Estimates, from a fitted model

# ML-estimated thermal conductivity [W/(m K)]; ML-estimated melting point T_m [K]; ML-estimated θ_D [K]; ML-estimated compression modulus [gigapascals]
Cr5InS8: 2.22, 1600, 338, 80
GaPTeS3: 1.96, 930, 224, 25.7
Cd6Sn3P8: 2.98, 1000, 259, 61
LaPdSeO: 3.14, 1600, 249, 88
H4BaC4O4: 1.66, 650, 279, 21.7
Ta2IrO7: 6.4, 1900, 410, 239
KGeAsO5 (Pna21, no. 33): 2.79, 1300, 424, 69
InGe: 16.5, 470, 196, 48.5
Ag3MnP7 (P21/m, no. 11): 1.54, 1100, 325, 76
In2GeTe: 2.26, 770, 196, 46.2
Rb2ZnSiO4: 1.71, 1400, 330, 62
Ca0.9Sn0.1S: 3.16, 2100, 400, 63
EuBe2As2: 8.7, 1800, 353, 65
CsK5Te3: 1.29, 1100, 137, 13.5
KBSe3: 1.11, 700, 171, 17.0
Hg0.82Be0.18Se: 0.73, 1000, 164, 56
CaSnTe2: 1.07, 1300, 204, 38.3
SeF6: 1.47, 150, 152, 6.9
LaV2Te2Cl3O7 (P21/m): 1.28, 1100, 268, 40.9
Ag3P: 26.3, 950, 203, 81
KY0.9Er0.1Cl4: 1.24, 930, 195, 19.7
Ge2Rh: 15.2, 1300, 340, 151
Cs3Ag19Se9S2: 0.190, 1100, 148, 42.5
Cs3Au2I6Cl3: 0.392, 650, 104, 12.8
KAg5Te3: 0.210, 1000, 137, 36.1
Ag0.006Cu0.024As1.94Se2.94: 1.24, 640, 179, 18.7
Mg0.99Fe0.01O: 31.7, 2900, 940, 166
BaGa4FeO8: 2.51, 1800, 386, 113
ordered K0.2Li1.8Te: 2.38, 1200, 260, 25.2
BeGa1.99Cr0.01O4: 12.3, 1900, 665, 210
Mg0.69Cd0.31Te: 2.07, 1300, 178, 39.1
Ba2Cs9Gd6I22Cl9: 0.434, 930, 120, 14.8